Task: estimate the ML-r²SCAN+rVV10 with HSE06 band edges result for Os(0001) on ZnO(10−10) (wurtzite structure).
Answer: electron barrier 0.28 eV

Q: What does ML-DFT (r2SCAN) give for amorphous Si39Ti33La28 oxide (remark: a learned potential made the glass)?
A: The formation energy is -3.21 eV/atom.

Task: estimate the ML-DFT (r2SCAN) result for the La$_{3}$Ba–amorphous HfO$_{2}$ interface, interfacial oxygen 4.5 nm⁻² (remark: a learned potential made the glass).
Answer: unrelaxed work of separation 3.24 J/m²

Q: What does ML-DFT (r2SCAN) give for CrPd$_{3}$S$_{4}$ [No. 215]?
A: The mean linear thermal expansion at 300 K is 9.3 ppm/K.